Ru(10-11)/GdGaO3(110) junction by ML-r2SCAN+rVV10 (remark: this method failed a lab check) -> interfacial work of separation 1.86 J/m^2
B6As(10-11)/Mg3NF3(100) junction by ML-r2SCAN+rVV10 (remark: this method failed a lab check) -> interfacial work of separation 0.94 J/m^2
Fm-3m SrO(100) on R32 Ni3Se2(10-11) by ML-r2SCAN+rVV10 (remark: this method failed a lab check) -> interfacial work of separation 0.71 J/m^2
MoSi2(001)/InSe(0001) [P6_3/mmc] junction by ML-r2SCAN+rVV10 (remark: this method failed a lab check) -> interfacial work of separation 0.39 J/m^2